A fitted model's guesses for real and hypothetical materials.

When triclinic CrY$_{11}$F$_{36}$ (#1) is calculated with ML-r2SCAN meta-GGA, the modulus of rigidity is 47.4 GPa.

We ran ML-r2SCAN meta-GGA on the neutral V$_{Y}$ defect in orthorhombic Al$_4$Ga$_4$Y$_3$ (#71) (yttrium-rich environment) and found that its formation enthalpy is 2.89 eV.

We ran ML-r2SCAN+rVV10 on trigonal Cr$_2$ZrO$_8$ (0001) (#164) and found that its ionization energy is 9.02 eV.

When amorphous Ge40Si18O27Ga15 is calculated with ML-r2SCAN+D3 (remark: a learned potential made the glass), the ΔE$_{form}$ is -0.68 eV/atom.

When cubic ScSe(100) on top of cubic ZnSe$_2$(100) is calculated with ML-r2SCAN+rVV10 (remark: this method failed a lab check), the work per unit area to separate the interface into two free surfaces is 1.38 J/m^2.

We ran ML-r2SCAN with HSE06's shift on a-S$_{46}$Ge$_{31}$Te$_{15}$Sn$_8$ (remark: a learned potential made the glass; this method failed a lab check) and found that its predicted optical band gap (Tauc) is 1.12 eV.

We ran ML-r2SCAN with HSE06 band edges on Re on Sn's site in Sn2O(SO4) (P-421c) (in the growth that favours it most) (remark: further charges may be stable) and found that its defect formation enthalpy with the Fermi energy at midgap is 3.22 eV.

We ran ML-DFT (PBEsol) on rhombohedral Mg$_2$Lu$_3$N$_4$ (#166) and found that its modulus of rigidity is 104 GPa.

When monoclinic Ni$_2$Sc$_2$Si (#15) is calculated with ML-r2SCAN meta-GGA, the modulus of rigidity is 45.5 GPa.

When cubic InMgNbSc (#229) is calculated with ML-r2SCAN meta-GGA, the unscreened plasma frequency is 3.59 eV.

We ran ML-r2SCAN+rVV10 on triclinic Ga$_6$CaSr$_2$Te$_9$Se$_3$ (#2) and found that its bulk modulus is 29.7 GPa.

We ran ML-r2SCAN meta-GGA on La3W on amorphous ZrO2 with 7 O/nm² between them (remark: a learned potential made the glass) and found that its unrelaxed work of separation is 3.63 J/m^2.

When Fm-3m Au(111) on P63mc BeO(10-10) is calculated with ML-r2SCAN+rVV10 (remark: this method failed a lab check), the work per unit area to separate the interface into two free surfaces is 0.64 J/m^2.

We ran an ML model of a learned potential on amorphous Si75P25 oxynitride with 13% N and found that its density (d) is 2.44 g/cc.

We ran ML-HSE06 hybrid DFT on monoclinic VMgTlO$_5$ (010) (#14) (from the bulk band edges) and found that its ionization energy is 8.62 eV.

When a film of rhombohedral PdCoO$_2$(0001) on monoclinic MgMoO$_4$(110) is calculated with ML-r2SCAN+rVV10 with HSE06 band edges (remark: this method failed a lab check), the E$_c$ − E$_F$ at the interface is 1.19 eV.

We ran ML-r2SCAN meta-GGA on monoclinic Zr$_4$CrCa$_{23}$O$_{32}$ (#10) and found that its mean linear CTE at 300 K is 11.0 ppm/°C.

When KFe3(SeO4)2(OH)6 (R-3m) is calculated with ML-r2SCAN+U and HSE06, the electronic contribution to the dielectric constant is 3.21.

When Tl3SbS3 (R3m) is calculated with ML-r2SCAN meta-GGA, the electronic contribution to the dielectric constant is 8.8.

When amorphous Ge39As12Se49 is calculated with ML-r2SCAN meta-GGA (remark: a learned potential made the glass), the zero-frequency dielectric constant is 15.1.

When the O$_{i}$ defect in tetragonal Na$_4$SiO$_4$ (#114) (defect formation energy minimized over growth conditions) is calculated with ML-r2SCAN with HSE06 band edges (remark: further charges may be stable), the defect formation enthalpy with the Fermi energy at midgap is 1.88 eV.

When monoclinic NaSrAsSe$_3$ (#12) is calculated with ML-HSE06 hybrid DFT, the predicted band gap is 1.79 eV.

When triclinic ScNaHBP$_2$O$_9$ (#2) is calculated with ML-r2SCAN meta-GGA, the CBM effective mass is 20.9 m_e.

We ran ML-r2SCAN+rVV10 on a-Te$_{74}$Sb$_{14}$S$_{12}$ (remark: a learned potential made the glass) and found that its per-atom formation energy is 0.06 eV/atom.

We ran ML-r2SCAN and HSE06 on tetragonal CuIn$_2$O$_4$ (#139) and found that its electronic contribution to the dielectric constant is 4.51.

We ran ML-r2SCAN+rVV10 on trigonal Bi$_2$Pb$_3$Te$_6$ (#151) and found that its predicted band gap is 0.87 eV.

When a-B$_{0.77}$C$_{0.03}$H$_{0.2}$ (1.911 g/cm3) is calculated with ML-r2SCAN+rVV10 (remark: a learned potential made the glass), the per-atom formation energy is 0.16 eV/atom.

We ran ML-r2SCAN meta-GGA on rhombohedral BiPbBaTlAsF$_5$ (#160) and found that its static ε$_r$ is 33.3.

When Cu in dilute solid solution in cubic Fe (#229) is calculated with ML-r2SCAN meta-GGA, the E$_{sol}$ relative to the pure solute element is 0.71 eV.

When orthorhombic W$_2$C(010) on top of hexagonal Ru(10$\bar{1}$0) is calculated with ML-r2SCAN+rVV10 (remark: this method failed a lab check), the work per unit area to separate the interface into two free surfaces is 5.59 J/m^2.

When the amorphous SiO$_2$/HfO$_2$ interface modified by an oxide layer of 75 at.% Pb and 25 at.% Ta on a cation basis is calculated with ML-r2SCAN meta-GGA (remark: a learned potential made the glass; this method failed a lab check; the HfO2 is largely crystalline), the threshold voltage shift is -0.729 V.

When tetragonal AlSc$_2$Y$_6$ (101) (#136) is calculated with ML-RPBE, the adsorption energy of atomic hydrogen at the GGA-RPBE level is -1.00 eV.